Machine-learning estimates, not calculations

{"formula": "W (111) [Im3̄m] on trigonal MgI₂ (011̄1)", "xc": "ML-r2SCAN+rVV10", "remark": "this method failed a lab check: work of separation", "work of separation W_sep [J m⁻²]": 1.18}
{"formula": "orthorhombic SrRuO₃ (010) on cubic HfRu (111)", "xc": "ML-r2SCAN+rVV10", "work of separation W_sep [J m⁻²]": 4.34}
{"formula": "Fd-3m YIr2(110) on Pn-3m Cu2O(110)", "xc": "ML-r2SCAN+rVV10", "remark": "this method failed a lab check: work of separation", "work of separation W_sep [J m⁻²]": 3.11}
{"formula": "cubic V₃Sn (100) on tetragonal Ta₅Ge₃ (110)", "xc": "ML-r2SCAN+rVV10", "work of separation W_sep [J m⁻²]": 4.14}
{"formula": "tetragonal Si₃Ge (110) [diamond structure (100)] on tetragonal CaZnF₄ (001)", "xc": "ML-r2SCAN+rVV10", "work of separation W_sep [J m⁻²]": 1.24}
{"formula": "cubic SrHg (100) on hexagonal Er (101̄0)", "xc": "ML-r2SCAN+rVV10", "work of separation W_sep [J m⁻²]": 1.96}
{"formula": "orthorhombic Sb₂S₃ (100) on cubic SrTiO₃ (110)", "xc": "ML-r2SCAN+rVV10", "work of separation W_sep [J m⁻²]": 0.58}
{"formula": "cubic NbN (100) on tetragonal Gd₂BiO₂ (001)", "xc": "ML-r2SCAN+rVV10", "work of separation W_sep [J m⁻²]": 2.04}
{"formula": "Al(001) on LaPO4(010) (monazite structure)", "xc": "ML-r2SCAN+rVV10", "remark": "this method failed a lab check: a work of adhesion's change between two substrates", "work of separation W_sep [J m⁻²]": 0.48}
{"formula": "tetragonal NbIr (100) on hexagonal MgB₂ (101̄1)", "xc": "ML-r2SCAN+rVV10", "work of separation W_sep [J m⁻²]": 4.11}
{"formula": "tetragonal TaRu (111) on orthorhombic Ta₅B₆ (111)", "xc": "ML-r2SCAN+rVV10", "work of separation W_sep [J m⁻²]": 5.12}
{"formula": "P63/mmc NbSe2(0001) on Fm-3m Co2MnGe(111)", "xc": "ML-r2SCAN+rVV10", "work of separation W_sep [J m⁻²]": 2}
{"formula": "tetragonal IrO₂ (100) on orthorhombic AgCuS (001)", "xc": "ML-r2SCAN+rVV10", "remark": "this method failed a lab check: work of separation", "work of separation W_sep [J m⁻²]": 1.57}
{"formula": "tetragonal Ti₅Si₄ (001) on cubic LaS (100)", "xc": "ML-r2SCAN+rVV10", "work of separation W_sep [J m⁻²]": 1.68}
{"formula": "cubic LaNi₂ (111) on cubic Cu₂O (111)", "xc": "ML-r2SCAN+rVV10", "remark": "this method failed a lab check: work of separation", "work of separation W_sep [J m⁻²]": 2.43}
{"formula": "cubic CuBr (110) on tetragonal AgIn₅Se₈ (001)", "xc": "ML-r2SCAN+rVV10", "work of separation W_sep [J m⁻²]": 0.21}
{"formula": "tetragonal WB (001) on trigonal BeF₂ (101̄1)", "xc": "ML-r2SCAN+rVV10", "remark": "this method failed a lab check: work of separation", "work of separation W_sep [J m⁻²]": 0.8}
{"formula": "cubic Cu (100) on orthorhombic SrHfO₃ (001)", "xc": "ML-r2SCAN+rVV10", "remark": "this method failed a lab check: work of separation", "work of separation W_sep [J m⁻²]": 1.19}
{"formula": "cubic ScPd₃ (111) on hexagonal Ti (0001)", "xc": "ML-r2SCAN+rVV10", "work of separation W_sep [J m⁻²]": 4.48}
{"formula": "hexagonal NiSb (101̄0) on orthorhombic IrSi (101)", "xc": "ML-r2SCAN+rVV10", "work of separation W_sep [J m⁻²]": 1.63}
{"formula": "cubic Cu₃Au (100) on orthorhombic Ag₂BaSnSe₄ (001)", "xc": "ML-r2SCAN+rVV10", "remark": "this method failed a lab check: work of separation", "work of separation W_sep [J m⁻²]": 1.56}
{"formula": "P63/mmc Re(10-11) on P63/mmc Ti2AlC(0001)", "xc": "ML-r2SCAN+rVV10", "work of separation W_sep [J m⁻²]": 5.75}
{"formula": "P21/c LaTaO4(001) on Fd-3m La2Hf2O7(110)", "xc": "ML-r2SCAN+rVV10", "work of separation W_sep [J m⁻²]": 1.23}
{"formula": "interface between NiAl (110) and delafossite-structured PtCoO₂ (011̄2)", "xc": "ML-r2SCAN+rVV10", "remark": "this method has passed no lab check, and failed one on pairs that react", "work of separation W_sep [J m⁻²]": 2.55}